## PtIn2LaSr (C2/m)
ML-DFT-r2SCAN results
solar energy absorption of an opaque layer: 45.2 %

## La2Pt4PdCo3 (P-4m2)
ML-DFT-r2SCAN results
plasmonic figure of merit −ε′/ε″ at 633 nm: 0.08

## Li2NbO9S2 (I4cm)
ML-r2SCAN+U and HSE06 results
maximum thickness-shear-mode (TSM) coupling coefficient k²: 3.6 %

## Y3NbO7 (C2221), at 300 K
ML-DFT-r2SCAN results
median lifetime of heat-carrying phonons: 3.85 ps

## Hg2GePd2Pt4S9 (I4/mmm)
ML-r2SCAN+rVV10 results
T_vis of a 10 nm film: 33.2 %

## HfBC5O5Cl2 (Fdd2)
ML-r2SCAN+U+rVV10 results
C33: 29 GPa

## EuAu2TlS4 (I222)
ML-r2SCAN+rVV10 results
highest lattice vibrational frequency: 347 cm⁻¹

## Al6CuNiY2 (P4mm)
ML-DFT-r2SCAN results
interband ε_2 averaged over 800–2500 nm: 31.7